| Formula | Space group | Theory | Remark | Result |
|---|---|---|---|---|
| monolayer WS2 on Cd(0001) | - | ML-r2SCAN+rVV10 with HSE06 band edges | this method failed a lab check | barrier height ΦBn 0.32 eV |
| NaRh₃ | C2/m | ML-r2SCAN, quasi-harmonic to first order | - | mean linear thermal expansion coefficient at 300 K from r2SCAN 12.8 10⁻⁶/K |
| Ru(0001)/Ti-terminated Ti₅Si₃(0001) interface | - | ML-r2SCAN+rVV10 | this method failed a lab check | interface separation energy 4.52 J/m² |
| TiAl(101)/Bi₂O₃(010) interface | - | ML-r2SCAN+rVV10 with HSE06 band edges | - | barrier height ΦBn 0.91 eV |